# Output of a DFT surrogate for materials that may not exist

We ran ML-r2SCAN+rVV10 on orthorhombic Sn2ScInTe5 [#36] and found that its estimated least direct gap slope with log volume is 2.19 eV.

When orthorhombic GeSc4O7 [#31] is calculated with ML-r2SCAN, the estimated least direct gap slope with log volume is 2.39 eV.